Formula, Space group, System, Method, Remark, Result
"In0.3125Ga0.6875As0.9375Sb0.0625/Al0.75In0.25As heterojunction, (001) orientation, at the in-plane lattice constant of InAs", -, -, ML-HSE06+SOC, this method failed a lab check, valence band step from In0.25Al0.75As to In0.3125Ga0.6875As0.9375Sb0.0625 0.42 eV
Ga14Ba11O32, No. 5, interstitial O (O_i), ML-r2SCAN with HSE06 band edges, further charges may be stable, ε(0/-) − Ev 2.15 eV
BeS (beryllium sulphide), No. 53, -, ML-HSE06, -, high-frequency dielectric constant ε∞ 4.76
Zn3CaS4, No. 36, -, ML-PBEsol+U, without LO-TO splitting, highest-frequency Γ mode without LO–TO splitting 351 cm⁻¹
PtNa2P2O7, No. 74, -, ML-r2SCAN, -, hole eff. mass 1.35 m_0
a-Ge28In9Te44S19, -, -, ML-r2SCAN+rVV10, a learned potential made the glass, formation energy -0.12 eV per atom
NbK2At4Br2, No. 12, -, ML-r2SCAN+rVV10, -, hole eff. mass 5.4 m_0
monolayer arsenene/ZrSiS, -, -, ML-r2SCAN+rVV10, -, rigid work of separation 0.27 J/m^2